melt-quenched amorphous Sn0.44In0.39La0.17Ox | ML-r²SCAN+rVV10 (remark: a learned potential made the glass) | density: 6.61 g/cm³
Y<sub>4</sub>CrOS<sub>6</sub>(120) surface (Pmn2<sub>1</sub>), from the bulk band edges | ML-HSE | ionization energy: 5.14 eV
InAlP (In fraction 0.625)/GaAs interface on Si<sub>0.25</sub>Ge<sub>0.75</sub>(001) | ML-HSE06 + spin-orbit coupling (remark: this method failed a lab check) | electron barrier from the first layer into the second: -0.24 eV
SiO<sub>2</sub> with a Tc<sub>3</sub>Pd metal gate | ML-r²SCAN (remark: a learned potential made the glass; this method failed a lab check) | effective work function: 4.33 eV